# A fitted model's guesses for possibly hypothetical materials (not first-principles results)

We ran ML-DFT (r2SCAN) on Fe1 Pd3 (Imm2) and found that its plasma frequency ωp is 5.5 eV. When Zr28.3Ca7.5O64.2 glass is calculated with ML-r2SCAN with HSE06's shift (remark: a learned potential made the glass; this method failed a lab check), the predicted Tauc bandgap Eg is 5.2 eV. We ran ML-DFT (r2SCAN) on the (0001) surface plane of Ag2 Al1 Cr3 Se8 (R-3m) and found that its workfunction is 5.2 eV. We ran ML-hybrid DFT (HSE06) on the (100) surface of Mn2Al2FeSi3 (P-1) (from the bulk band edges) and found that its E_vac − E_VBM is 4.9 eV. When amorphous Si7As5Se86Te2 is calculated with ML-DFT (r2SCAN) (remark: a learned potential made the glass), the low-frequency dielectric constant is 8. We ran ML-DFT (r2SCAN) on Ge7 O40 Pr16 Zr1 (C2/m) (remark: without LO-TO splitting) and found that its highest Γ-point phonon frequency is 794 cm-1. We ran ML-DFT (r2SCAN) on the (11-20) surface plane of C4 O1 Zr5 (R-3m) and found that its γ_surf is 2.3 J m⁻². We ran ML-DFT (r2SCAN) on MgNi6In8 (R-3) and found that its predicted bandgap energy is 0.0 eV. We ran ML-DFT (r2SCAN) on a dilute Pt solute in Au (Fm-3m) and found that its enthalpy of dissolution of the solute from its elemental form is 0.0 eV. When Si17.7Mg15.2Sr8.2O58.8 glass is calculated with an ML model of a learned potential, the specific mass is 3.1 g/cm³. When the (001) surface of SO2F2 (P21/c) (from the bulk band edges) is calculated with ML-r2SCAN+rVV10, the E_vac − E_VBM is 9.2 eV. When O vacancy hopping in O5 Ra3 S1 Sc2 (P4/mmm) (ion charge: -2, path: the easiest) is calculated with ML-HSE06 on a learned potential's paths, the migration energy is 0.6 eV.